Estimates, from a fitted model

Each compound, then its ML-estimated volume per atom [Å³]
CZnN = 15.4
HgH₃C₄N₂Cl₂ = 14.1
VMgNaO₄ = 12.0
CuRb₂C₂O₆ = 15.4
ScSi2Rh2 = 15.0
K₂P₂SeO₄F₆ = 15.4
ZnSbSe2Br = 27
As₃W = 17.7
Cu₃PrTb₄O₁₂ (Im3̄, #204) = 12.2
Al₂Ca₂K₂PO₄F₉ = 13.0
Al₂Ba₃Sb₆H₆O₁₈ = 14.4
Cl₈H₆BrOS₂ = 19.1
CoHLaSi = 16.0
RhCsCl₄ = 28
Na₃H₂SeO₆ = 12.4
TmHSeO₅ = 11.8
FeTe₂FO₅ = 13.9
K3YFe3H15 = 11.2
HoSbAu = 24
WK₄Cs₂O₆ = 21
TaCl₃Se (C2/m, #12) = 26
AuMnLi₂ = 15.2
Mo₂Na₂O₇ = 14.1
CsMnInSe3 = 32
Mo₂K₄Ge₃O₁₂ = 14.5
Sr2La2Ti2Cu2O11 = 12.3
Cs₀.₉H₀.₁Ta₃Se₂O₁₂ = 15.3
FeH₆C₇S₃F = 13.1
Ce₀.₁₂In₁.₈₈Sb = 27
K₄.₃Na₀.₇SnSb₃ = 37
Ba5Co3W2S14 = 23
K₄O₃Se₁₅ = 28